# Predictions of a model fitted to DFT for materials that may not exist (not first-principles results)

Within ML-r2SCAN, tetragonal MnPt$_5$Sn intermetallic (P4/mmm) is found to have a Young's modulus E of 185 GPa. Within ML-r2SCAN+U, orthorhombic AgPdCrO$_4$ (silver palladium chromium oxide) (Imma) is found to have a separation of the two highest valence bands in the VBM spin channel of 0.013 eV. Within ML-r2SCAN, a (110)-oriented cubic Ca$_3$NF$_3$ surface (Pm$\bar{3}$m) is found to have a predicted surface band gap of 1.69 eV. Within ML-r2SCAN, orthorhombic Al$_2$Pt$_2$Zn intermetallic (Immm) is found to have a bulk modulus of elasticity of 154 GPa. Within ML-r2SCAN+rVV10, trigonal BiPt$_2$Te$_3$ (bismuth platinum telluride) (P$\bar{3}$m1) is found to have a smallest principal plasma frequency of 3.87 eV. Ag2Al2TeS3 (C2) was studied in ML-r2SCAN, where its polaron-renormalized hole effective mass equals 1.07 m_0. Pd14AgSb (P4/mmm) was studied in ML-r2SCAN, where its Young's modulus E equals 118 GPa. Within ML-r2SCAN, cubic BaYMg$_4$ intermetallic (F$\bar{4}$3m) is found to have a universal anisotropy index A^U of 0.108. Within ML-r2SCAN, Mg4MnNb5Pd2 (P63/m) is found to have an energy change from FM to the most stable non-FM ordering of -11 meV per magnetic atom. orthorhombic Ca$_2$MoO$_4$ (calcium molybdenum oxide) (Pbca) was studied in ML-r2SCAN+U, where its energy change from FM to the most stable non-FM ordering equals -19 meV per magnetic atom. YRu2Al3 (P6/mmm) was studied in ML-r2SCAN, where its ρλ equals 13.9 ×10⁻¹⁶ Ω m². AlAs0.625Sb0.375/GaAs on InP(001) was studied in ML-HSE06+SOC, where its predicted energy gap of GaAs equals 0.66 eV. Within ML-r2SCAN, HfTiSi (Pnma) is found to have an imaginary permittivity ε″ at 633 nm of 20.5. amorphous Si53Ni39Hf8 oxide was studied in ML-r2SCAN+rVV10 (remark: a learned potential made the glass), where its average cation CN equals 4.35. Within ML-HSE06, orthorhombic BaWS$_4$ (barium tungsten sulfide) (Pnma) is found to have an optical anisotropy Δn of 0.073. Within ML-r2SCAN, triclinic SrCaAs$_2$O$_7$ (P$\bar{1}$) (at 300 K) is found to have a C$_v$-weighted anharmonic phonon linewidth as % of frequency of 3.77.